Estimates from a network trained on simulations for possibly hypothetical materials:

AlHfN2 in I41/amd, (001)-oriented surface
functional: ML-DFT-r2SCAN
surface energy: 1.35 J/m2

Sr3HfSn2O9 in P21/c, (100)-oriented surface
functional: ML-DFT-r2SCAN
surface energy: 1.35 J/m2

Sc3MgN4 in Immm, (110) surface
functional: ML-DFT-r2SCAN
surface energy: 1.23 J/m2

Pt2GaSn3 in Pmna, (100)-oriented surface
functional: ML-DFT-r2SCAN
surface energy: 0.79 J/m2

IrAuSn2 in Cmme, (110) surface
functional: ML-DFT-r2SCAN
surface energy: 0.94 J/m2

Cd4TeS3 in P3m1, (01-12)-oriented surface
functional: ML-DFT-r2SCAN
surface energy: 0.33 J/m2

ScMnFe2Si2 in P21/m, (10-1) surface
functional: ML-DFT-r2SCAN
surface energy: 2.02 J/m2

HfTi4Ta6 in Cmcm, (110)-oriented surface
functional: ML-DFT-r2SCAN
surface energy: 2.28 J/m2